# Neural-network predictions (not first-principles results)

compound	space group	functional	result
NbV3(SeO4)6	P1	ML-HSE06	electronic permittivity 3.6
ordered Cd0.2Zn0.8Se	P3m1	ML-HSE06	electronic permittivity 6.0
SrAu2SnS4	C2221	ML-r2SCAN	electronic permittivity by r2SCAN 6.9
Mn2Cr6NiO12	Pccm	ML-r2SCAN+U and HSE06	electronic permittivity 4.8
Ca3Pb4Se7	R-3m	ML-HSE06	electronic permittivity 9
LiAlTi2O6	C2/m	ML-r2SCAN	electronic permittivity 4.2
Ba3MgTiIn2O14	R3	ML-r2SCAN	electronic permittivity 3.7
KTeCl5	Cc	ML-HSE06	electronic permittivity 3.2
SrMgSnO4	Pmc21	ML-r2SCAN	electronic permittivity by r2SCAN 3.6
TlBaPSe4	P21/m	ML-r2SCAN	electronic permittivity by r2SCAN 6.1
Nd3MnGaS7	P63	ML-HSE06	electronic permittivity 6.5
NaNpO4	C2/m	ML-r2SCAN+U and HSE06	electronic permittivity 4.0
Al2WO5	Pnnm	ML-HSE06, on the structure from r2SCAN+U	electronic permittivity 4.2
Cd2AlO2N	P63mc	ML-r2SCAN	electronic permittivity by r2SCAN 5.0
Li3LaSb2	P21	ML-r2SCAN	electronic permittivity 12
Ba4Pu2NiPo2O14	P21	ML-HSE06	electronic permittivity 4.9
ordered In0.25Ga0.75Te	P63mc	ML-r2SCAN	electronic permittivity by r2SCAN 8
Li3Ti6Be2O14	C2/m	ML-HSE06, on the structure from r2SCAN	electronic permittivity in HSE06 5.1
Li3SrRuN3	R-3	ML-HSE06	electronic permittivity 7.7
SbMo2WAuS8	R3m	ML-r2SCAN	electronic permittivity by r2SCAN 12
CaY2SiO6	R3	ML-HSE06	electronic permittivity 3.5
Li4CuGaSe4	P21/m	ML-r2SCAN	electronic permittivity by r2SCAN 5.6
CaTl2VGa3Te6	P-1	ML-r2SCAN	electronic permittivity 12
Cr4O5F2	C2221	ML-r2SCAN+U and HSE06	electronic permittivity 4.1
C10H24BeCl2N4S2	P-1	ML-r2SCAN and r2SCAN+rVV10	electronic permittivity 2.7
Ca3HfO5	R3m	ML-r2SCAN	electronic permittivity by r2SCAN 3.5
Ag18ZnN6Se5O18	P4bm	ML-r2SCAN	electronic permittivity by r2SCAN 5.8
Ba2Cd3F10	C2/m	ML-r2SCAN	electronic permittivity 2.5
Ba2YVO6	P-6	ML-r2SCAN0	electronic permittivity 4.0
Y9Co4B3O24	Amm2	ML-HSE06, on the structure from r2SCAN	electronic permittivity 4.3
Na2GeAs2	Ibam	ML-r2SCAN	electronic permittivity by r2SCAN 7.8
BeAlSbTe	R3m	ML-r2SCAN	electronic permittivity by r2SCAN 9